Machine-learning estimates, not calculations

| crystal | symmetry | case | method | result |
|---|---|---|---|---|
| diamond cubic Si | - | one Ga atom in place of a host Si atom adjacent to the Ag_Si substitutional defect | ML-predicted HSE06 | complex binding energy for total charge -1 0.67 eV |
| rhombohedral LaAlO3 | - | Na substituting for Al directly beside the Ge_La substitutional defect | ML-HSE06 | binding energy of the neutral pair 4.07 eV |
| HfZrO4 | Pc | 1NN complex of the Li_Zr substitutional defect with an extra O atom between lattice sites, an ordered alloy | ML-HSE06 | association energy for Li_Zr(0) + O_i(0) → Li_Zr–O_i(0) 1.77 eV |
| alpha-quartz SiO2 | - | interstitial C next to interstitial Na | ML-HSE06 | charge-conserving binding energy for C_i(0) + Na_i(+1) → C_i–Na_i(+1) 0.48 eV |
| monoclinic ZrO2 | P21/c | F at an O site paired with a Na interstitial | ML-HSE06 | complex binding energy, F_O(+1) + Na_i(+1) → F_O–Na_i(+2) -0.13 eV |
| wurtzite AlN | P63mc | Sn at an Al site beside a Mn atom occupying an Al site | surrogate HSE06 | binding energy associated with Mn_Al(-1) + Sn_Al(-1) → Mn_Al–Sn_Al(-2) -0.21 eV |
| 2H-MoS2 | P63/mmc | B_Mo-Re_Mo complex | ML-estimated HSE06 | binding energy of the pair in charge state 0 0.42 eV |
| beta-Ga2O3 | C2/m | 1NN complex of Ag occupying one Ga site with the Li_Ga substitutional defect | ML-HSE06 | energy lowering upon pairing, Ag_Ga(-1) + Li_Ga(-1) → Ag_Ga–Li_Ga(-2) 0.45 eV |
| monoclinic HfO2 | - | Lu_Hf-Sn_Hf pair | ML-estimated HSE06 | binding energy (positive if they attract) (between neutral defects) 0.15 eV |
| B1 MgO | - | nearest-neighbour configuration of an empty Mg lattice site and an extra Cu atom between lattice sites | estimated HSE06 | binding energy at E_F = the conduction band's bottom 1.05 eV |
| alpha-Al2O3 | R-3c | O atom at an interstitial site beside a Sc atom occupying an Al site | surrogate HSE06 | binding energy of the +2 complex 0.55 eV |
| h-BN | P63/mmc | nearest-neighbor pair of a Cr interstitial and a Nb atom occupying a B site | ML-predicted HSE06 | complex binding energy with E_F at the valence band's top -1.77 eV |
| bixbyite Y2O3 | - | complex of an extra, interstitial Li atom and an extra, interstitial N atom | ML-estimated HSE06 | complex binding energy, Li_i(+1) + N_i(-2) → Li_i–N_i(-1) 0.98 eV |
| bixbyite In2O3 | Ia-3 | nearest-neighbour configuration of Be at a site normally held by In and Mo on the In sublattice | surrogate HSE06 | defect-pair binding energy for Be_In(-1) + Mo_In(+2) → Be_In–Mo_In(+1) 1.04 eV |
| bulk 2H-WS2 | - | complex of substitutional oxygen on the sulfur sublattice and phosphorus in place of one sulfur atom | surrogate HSE06 | binding energy evaluated at the conduction band's bottom -0.01 eV |
| hexagonal GaN | - | 1NN complex of O on the N sublattice with the Fe_i defect | surrogate HSE06 | defect-pair binding energy for O_N(+1) + Fe_i(+2) → O_N–Fe_i(+3) -1.31 eV |